crystal, space group, method, C44 [GPa]
Ti2CoCuZn, No. 6, ML-r²SCAN, 61.5